# Properties predicted by machine learning for materials that may not exist (not calculations)

| Compound | Space group | Functional | Result |
|---|---|---|---|
| HfZnCo | Amm2 | ML-r2SCAN | root-mean-square Fermi velocity 2.31 ×10⁵ m/s |
| AgFe2Y3 | Cmmm | ML-r2SCAN | bare conduction-electron plasma energy Ep 3.58 eV |
| Pnma Bi2S3(100) on Imma MgB7(010) | - | ML-r2SCAN+rVV10 | interface dipole potential step ΔV 0.80 eV |
| ScNi9Sb2 | P4/mmm | ML-r2SCAN | electronic DOS g(EF) 0.432 per eV per atom |